At the ML-r²SCAN+rVV10 level, CaScAgS3 (C2/m) shows a formation energy from the elements of -1.75 eV/atom.
According to ML-DFT-r2SCAN, Zr5Sn3Sb (No. 193) has a B0 of 113 GPa.